# Output of a DFT surrogate (not simulated directly)

CrSrO₄ in P2₁/c was studied in ML-DFT-r2SCAN, where its hole mass equals 7.2 m₀.
Within ML-r²SCAN+rVV10, BPI3Br3 in Pnma is found to have a hole mass of 3.13 m₀.
InLiI₂ in Amm2 was studied in ML-r²SCAN+rVV10, where its hole mass equals 0.40 m₀.
Within ML-r²SCAN+U, Sr₃CrB₃O₉ in R3̄ is found to have a hole mass of 12.9 m₀.
LiZrIrPb in F-43m was studied in ML-DFT-r2SCAN, where its hole mass equals 0.67 m₀.
Within ML-r²SCAN+rVV10, GaCdLiS₃ in P3 is found to have a hole mass of 1.45 m₀.
Within ML-DFT-r2SCAN, NiYNaTeO₆ in P2₁/m is found to have a hole mass of 3.4 m₀.
Within ML-r²SCAN+rVV10, Nb₂K₃AsSe₁₁ in Cc is found to have a hole mass of 5.0 m₀.
orthorhombic CrTbO₃ was studied in ML-r²SCAN+U, where its hole mass equals 4.3 m₀.
Within ML-HSE06 with spin-orbit coupling where it matters, averaged at 300 K, over all directions, Mg4HgS5 in P1 (carriers: holes) is found to have an average effective mass of holes with the HSE06 hybrid functional of 1.68 m₀.
Mg₆Se₅S in P31m was studied in ML-DFT-r2SCAN, where its hole mass equals 1.58 m₀.
In3SbSe6 in P21/m was studied in ML-r²SCAN+rVV10, where its hole mass equals 1.15 m₀.
Cd6As2NCl3 in C2/m was studied in ML-r²SCAN+rVV10, where its hole mass equals 0.96 m₀.
Within ML-r²SCAN+rVV10, Si9H14Cl4 in P-1 is found to have a hole mass of 2.74 m₀.
Within ML-r²SCAN+rVV10, CaSrNI in R3m is found to have a hole mass of 9.5 m₀.
N22H18O8Sr in C2 was studied in ML-r²SCAN+rVV10, where its hole mass equals 16.1 m₀.
CaMgCd2Te4 in I-4 was studied in ML-HSE06 with spin-orbit coupling where it matters, averaged at 300 K, over all directions, where its average effective mass of holes with the HSE06 hybrid functional equals 1.10 m₀.
VCaBr₄ in P2/m was studied in ML-r²SCAN+U+rVV10, where its hole mass equals 12.7 m₀.
Within ML-r²SCAN+rVV10, Sn₉Zn₆Ba₅S₃₀ in P3̄m1 is found to have a hole mass of 2.04 m₀.
Al₂TlKCl₈ in R3̄ was studied in ML-r²SCAN+rVV10, where its hole mass equals 7.2 m₀.
Within ML-r²SCAN+rVV10, KRb₅Cl₆ in C2/m is found to have a hole mass of 5.1 m₀.
Ga₂Mg₂Te₄S in P3̄m1 was studied in ML-r²SCAN+rVV10, where its hole mass equals 0.95 m₀.
Within ML-r²SCAN+rVV10, SrPdCa2F8 in P-1 is found to have a hole mass of 15.0 m₀.
RbFr₂PCl₆ in Fm3̄m was studied in ML-r²SCAN+rVV10, where its hole mass equals 2.84 m₀.